{"compound": "NO5ScY2Zr", "space_group": "Cm", "system": "(010)-oriented surface", "method": "ML-DFT-r2SCAN", "E_vac − E_VBM [eV]": 4.52}
{"compound": "Cs2S4Zn3", "space_group": "Ibam", "system": "(001)-oriented surface", "method": "ML-DFT-r2SCAN", "E_vac − E_VBM [eV]": 2.64}